Neural-network predictions for real and hypothetical materials.

ML-HSE06 with spin–orbit coupling predicts that the junction between GaAs and In$_{0.3125}$Al$_{0.5}$Ga$_{0.1875}$P, pseudomorphic on AlAs$_{0.75}$Sb$_{0.25}$(001) (remark: this method failed a lab check) has an electron barrier from the first layer into the second of 0.2 eV.

ML-HSE06 with spin–orbit coupling predicts that AlAs0.6875P0.3125/InP on GaAs(110) (remark: this method failed a lab check) has an electron barrier from the first layer into the second of -0.2 eV.

ML-HSE06 with spin–orbit coupling predicts that In0.125Ga0.875As0.6875P0.3125/In0.75Al0.25P on InP(001) (remark: this method failed a lab check) has an electron barrier from the first layer into the second of 0.4 eV.

ML-HSE06 with spin–orbit coupling gives the junction between CdS$_{1-x}$Se$_x$ (x = 0.875) and Al$_{0.125}$Ga$_{0.875}$As$_{0.4375}$Sb$_{0.5625}$, pseudomorphic on GaSb(001) (remark: this method failed a lab check) an electron barrier from the first layer into the second of 0.4 eV.

ML-HSE06 with spin–orbit coupling gives the junction between In$_{0.375}$Ga$_{0.625}$As$_{0.875}$Sb$_{0.125}$ and In$_x$Al$_{1-x}$As (x = 0.3125), pseudomorphic on GaAs(001) (remark: this method failed a lab check) an electron barrier from the first layer into the second of 0.5 eV.

ML-HSE06 with spin–orbit coupling predicts that the junction between InP and Hg$_{0.3125}$Mg$_{0.6875}$S$_{0.875}$Te$_{0.125}$, pseudomorphic on InP(110) (remark: this method failed a lab check) has an electron barrier from the first layer into the second of 0.0 eV.

ML-HSE06 with spin–orbit coupling predicts that the junction between GaAs$_{1-x}$Sb$_x$ (x = 0.0625) and Ge, pseudomorphic on Si$_{0.25}$Ge$_{0.75}$(001) (remark: this method failed a lab check) has an electron barrier from the first layer into the second of 0.1 eV.

ML-HSE06 with spin–orbit coupling gives Hg0.5625Zn0.4375S0.5Se0.5/In0.1875Al0.25Ga0.5625As on GaAs(001) (remark: this method failed a lab check) an electron barrier from the first layer into the second of 1.0 eV.

ML-HSE06 with spin–orbit coupling gives the junction between In$_{0.125}$Al$_{0.4375}$Ga$_{0.4375}$N and Al$_x$Ga$_{1-x}$N (x = 0.3125), pseudomorphic on GaN(10$\bar{1}$0) (remark: this method failed a lab check) an electron barrier from the first layer into the second of 0.2 eV.

ML-HSE06 with spin–orbit coupling gives the junction between In$_{0.625}$Ga$_{0.375}$As$_{0.6875}$P$_{0.3125}$ and In$_x$Al$_{1-x}$P (x = 0.75), pseudomorphic on InP(001) (remark: this method failed a lab check) an electron barrier from the first layer into the second of 0.6 eV.

ML-HSE06 with spin–orbit coupling gives the junction between In$_{0.125}$Al$_{0.5625}$Ga$_{0.3125}$As$_{0.9375}$P$_{0.0625}$ and In$_{0.1875}$Al$_{0.8125}$As$_{0.9375}$P$_{0.0625}$, pseudomorphic on GaAs(001) (remark: this method failed a lab check) an electron barrier from the first layer into the second of -0.2 eV.

ML-HSE06 with spin–orbit coupling gives the junction between Ge and In$_x$Al$_{1-x}$As (x = 0.5), pseudomorphic on Si$_{0.25}$Ge$_{0.75}$(001) (remark: this method failed a lab check) an electron barrier from the first layer into the second of 0.0 eV.

ML-HSE06 with spin–orbit coupling gives the junction between CdS$_{1-x}$Se$_x$ (x = 0.125) and AlAs$_{0.3125}$P$_{0.5625}$Sb$_{0.125}$, pseudomorphic on InP(001) (remark: this method failed a lab check) an electron barrier from the first layer into the second of 0.5 eV.

ML-HSE06 with spin–orbit coupling gives the junction between In$_{0.5625}$Al$_{0.1875}$Ga$_{0.25}$As and InAs$_{1-x}$P$_x$ (x = 0.3125), pseudomorphic on InP(001) (remark: this method failed a lab check) an electron barrier from the first layer into the second of -0.2 eV.

ML-HSE06 with spin–orbit coupling gives the junction between Ge and In$_{0.0625}$Al$_{0.75}$Ga$_{0.1875}$As, pseudomorphic on InP(110) (remark: this method failed a lab check) an electron barrier from the first layer into the second of 0.7 eV.

ML-HSE06 with spin–orbit coupling predicts that the junction between GaAs$_{1-x}$P$_x$ (x = 0.625) and GaAs$_{1-x}$P$_x$ (x = 0.6875), pseudomorphic on GaP(001) (remark: this method failed a lab check) has an electron barrier from the first layer into the second of 0.0 eV.